Machine-learning estimates, not calculations

Compound; Method; Ideal work of separation (W_sep) [J/m2]
F-43m GaAs(110) on P-3m1 MgI2(0001); ML-r2SCAN+rVV10; 0.18